Ge/InP heterostructure grown on GaAs(001) / ML-HSE06 + spin-orbit coupling (remark: this method failed a lab check) / valence-band offset (Ge minus InP) 0.80 eV
In0.8125Al0.1875Sb/CdS0.5625Te0.4375 on MgTe(110) / ML-HSE06 + spin-orbit coupling (remark: this method failed a lab check) / valence-band offset (In0.8125Al0.1875Sb minus CdS0.5625Te0.4375) 1.02 eV
Si0.625Ge0.375/Si0.96875Ge0.03125 on Si0.75Ge0.25(110) / ML-HSE06 + spin-orbit coupling (remark: this method failed a lab check) / valence-band offset (Si0.625Ge0.375 minus Si0.96875Ge0.03125) 0.27 eV
Al0.5Ga0.5Sb/In0.25Al0.1875Ga0.5625As0.25Sb0.75 heterostructure grown on GaSb(001) / ML-HSE06 + spin-orbit coupling (remark: this method failed a lab check) / valence-band offset (Al0.5Ga0.5Sb minus In0.25Al0.1875Ga0.5625As0.25Sb0.75) -0.05 eV
Al0.8125Ga0.1875P/GaP on Zn0.375Cd0.625Se(001) / ML-HSE06 + spin-orbit coupling (remark: this method failed a lab check) / valence-band offset (Al0.8125Ga0.1875P minus GaP) -0.44 eV
AlAs0.125Sb0.875/In0.5625Al0.4375As0.6875Sb0.3125 on GaSb(001) / ML-HSE06 + spin-orbit coupling (remark: this method failed a lab check) / valence-band offset (AlAs0.125Sb0.875 minus In0.5625Al0.4375As0.6875Sb0.3125) 0.04 eV
CdS0.25Te0.75/MgS0.125Te0.875 heterostructure grown on CdTe(001) / ML-HSE06 + spin-orbit coupling (remark: this method failed a lab check) / valence-band offset (CdS0.25Te0.75 minus MgS0.125Te0.875) 0.52 eV
GaAs0.5P0.5/In0.125Ga0.875As heterostructure grown on AlP(001) / ML-HSE06 + spin-orbit coupling (remark: this method failed a lab check) / valence-band offset (GaAs0.5P0.5 minus In0.125Ga0.875As) -0.40 eV
Si0.9375Ge0.03125Sn0.03125/Ge heterostructure grown on Al0.9375Ga0.0625As(110) / ML-HSE06 + spin-orbit coupling (remark: this method failed a lab check) / valence-band offset (Si0.9375Ge0.03125Sn0.03125 minus Ge) -0.53 eV
Ge0.875Sn0.125/Si0.75Ge0.25 heterostructure grown on Si(001) / ML-HSE06 + spin-orbit coupling (remark: this method failed a lab check) / valence-band offset (Ge0.875Sn0.125 minus Si0.75Ge0.25) 1.05 eV
In0.0625Ga0.9375As0.8125Sb0.1875/In0.5Al0.4375Ga0.0625As on In0.5625Al0.4375As(001) / ML-HSE06 + spin-orbit coupling (remark: this method failed a lab check) / valence-band offset (In0.0625Ga0.9375As0.8125Sb0.1875 minus In0.5Al0.4375Ga0.0625As) 0.51 eV
In0.625Ga0.375As/InAs0.4375P0.5625 heterostructure grown on AlAs(001) / ML-HSE06 + spin-orbit coupling (remark: this method failed a lab check) / valence-band offset (In0.625Ga0.375As minus InAs0.4375P0.5625) 0.21 eV
InAs0.875Sb0.125/Zn0.5625Cd0.1875Mg0.25Se heterostructure grown on InP(001) / ML-HSE06 + spin-orbit coupling (remark: this method failed a lab check) / valence-band offset (InAs0.875Sb0.125 minus Zn0.5625Cd0.1875Mg0.25Se) 1.35 eV
AlSb/In0.4375Al0.5625As heterostructure grown on InAs(001) / ML-HSE06 + spin-orbit coupling (remark: this method failed a lab check) / valence-band offset (AlSb minus In0.4375Al0.5625As) 0.37 eV
In0.5Ga0.5As/ZnS0.125Se0.875 heterostructure grown on InP(001) / ML-HSE06 + spin-orbit coupling (remark: this method failed a lab check) / valence-band offset (In0.5Ga0.5As minus ZnS0.125Se0.875) 0.73 eV
Si0.75Ge0.125Sn0.125/Si0.25Ge0.75 on Si(001) / ML-HSE06 + spin-orbit coupling (remark: this method failed a lab check) / valence-band offset (Si0.75Ge0.125Sn0.125 minus Si0.25Ge0.75) -0.18 eV